Estimated by a model fitted to DFT

The La–Ga complex (LaZr–GaZr) in HfZrO4 (HZO) [Pc, #7] (ordered mixed crystal) was studied in estimated DFT-HSE06 (remark: shallow levels aren't counted), where its (−2/−4) charge transition level above the VBM equals 5.51 eV. The Zr–Sr complex (Zr_{i}–Sr_{Zr}) in monoclinic zirconium dioxide was studied in ML-estimated DFT-HSE06, where its E_bind (> 0 is attractive) for Sr_{Zr}′′ + Zr_{i}^{•••} ⇌ (Sr_{Zr}–Zr_{i})^{•} equals 1.65 eV. I_{i} migration in AlN (aluminum nitride) (singly negative) was studied in ML-predicted DFT-r2SCAN, where its migration barrier equals 1.29 eV. Within estimated DFT-HSE06, a pair made of vanadium in an interstitial position and Zn incorporated on the Si sublattice in sinoite (disilicon dinitride oxide) (remark: shallow levels aren't counted) is found to have a (−1/−2) charge transition level below the CBM of 0.59 eV. The N–Lu complex (NO–LuLa) in A-lanthana was studied in estimated DFT-HSE06, where its E_bind (> 0 is attractive) for Lu_{La}^{×} + N_{O}^{×} ⇌ (Lu_{La}–N_{O})^{×} equals 0.04 eV. Within ML-DFT-HSE06, the O–Nb complex (O_{i}–Nb_{B}) in BN (boron nitride) [F-43m, #216] is found to have an E_bind (> 0 is attractive) for Nb_{B}^{×} + O_{i}′ ⇌ (Nb_{B}–O_{i})′ of 3.31 eV. Within ML-predicted DFT-HSE06, Lu on Si's site next to Mg on Si's site in α-quartz SiO2 [P3221] (remark: shallow levels aren't counted) is found to have a (0/−1) charge transition level above the VBM of 2.56 eV. Within surrogate DFT-HSE06, In on Ga's site next to Sb on Ga's site in beta-Ga2O3 [C2/m] (remark: shallow levels aren't counted) is found to have a (+2/0) charge transition level above the VBM of 3.37 eV.